Machine-learning estimates for real and hypothetical materials (not calculations).

Calculations on a calcium monovacancy (V_Ca) in hexagonal CaKP (P6̄2m) with ML-HSE06 (remark: further charges may be stable) yield a transition level below conduction band (0/-1) of 1.49 eV.
Calculations on orthorhombic YSc₄As₅ (Immm) with ML-r²SCAN yield an elastic constant (C44) of 54.2 GPa.
With ML-r²SCAN, we obtain for trigonal TeAs₂O₆ (P3̄1m) an electron Frohlich coupling of 1.55.
Calculations on orthorhombic RuGa₂Al (Cmcm) with ML-r²SCAN yield a Young's modulus of 173 GPa.
With ML-r²SCAN, we obtain for rhombohedral Mg₃HfIr₈ (R3m) a reflectance (550 nm) of 67.8 %.
Calculations on TaVCo2 (Fm-3m) with ML-r²SCAN yield an absorption of a small sphere in water (700 to 1350 nm) of 4.97 μm²/μm³.
Calculations on tetragonal Sr₂ZnMoN₄ (I4̄2m) with ML-r²SCAN yield a largest harvesting figure of 6.50 GPa.
Calculations on monoclinic Ba₂ScHfAs₄ (P2/m) with ML-r2SCAN+rVV10 yield a resistivity times mean free path along worst axis of 48.9 ×10⁻¹⁶ Ω m².
Calculations on tetragonal Sr₂Sc₄Nb₃O₂ (I4/mmm) with ML-r²SCAN yield a transverse sound speed of 2.87 km/s.
With ML-r²SCAN, we obtain for trigonal Y₂Ti₈Ga₅Ir₂Rh (P3̄m1) an elastic constant (C44) of 49.5 GPa.
With ML-r2SCAN+rVV10, we obtain for orthorhombic Cs₂MoS₄ (Pnma) a gap slope with pressure of -55 meV/GPa.
Calculations on hexagonal Ba₅Cu₂Ni₅As₁₀Pd₃ (P6̄m2) with ML-r²SCAN yield a states at the Fermi level of 0.576 per eV per atom.
Calculations on rhombohedral BAlO₃ (R3̄c) with ML-r²SCAN yield a vibrational free energy (100 K) of 113.7 meV/atom.
With ML-r2SCAN+rVV10 with HSE06 band edges, we obtain for bromine incorporated on the selenium sublattice (Br_Se) in rhombohedral ScSiSe₃ (R3̄) (remark: further charges may be stable) a transition level below conduction band (0/-1) of 0.08 eV.
With ML-HSE06, we obtain for Ba2Ca2MgZnAs4 (P1) a refractive index of 2.87.
With ML-r2SCAN shifted to the HSE06 gap, we obtain for MgCu2TeO6 (C2/c) an onset of direct absorption at 10 per μm of 3.55 eV.
Calculations on a neutral calcium monovacancy (V_Ca) in rhombohedral Ca₃Ga₂ (R3̄) with ML-r²SCAN yield a change of the net moment by a vacancy of -0.001 μB.
Calculations on trigonal NaZnInF₆ (P3̄1c) with ML-r2SCAN+SOC yield a conduction spin splitting of 0.0 meV.
Calculations on orthorhombic ordered Hf₀.₅Zr₀.₅Sn₂ (Immm) with ML-r²SCAN yield a Young's modulus of 122 GPa.
Calculations on hexagonal Zr₃Ni₂Zn₃ (P6̄2m) with ML-r²SCAN yield a lowest plasmon of 14.8 eV.
With ML-r²SCAN, we obtain for Zr2As2Ir5RhPb2Se7 (I4/mmm) a size of the spin polarisation at Fermi level of 3.3 %.
Calculations on orthorhombic HgBeS₂ (Pna2₁) with ML-r²SCAN yield a largest clamped film e31f of 0.37 C/m².
With ML-r²SCAN, we obtain for trigonal Ho₃Pd₂Zn (P3̄m1) a daylight through a 10 nm film of 49.6 %.
With ML-DD-RSH-CAM, we obtain for a lithium interstitial defect (Liᵢ) in tetragonal Cd₃SiO₅ (P4/nmm) (remark: further charges may be stable) a transition level below conduction band (+1/0) of 0.24 eV.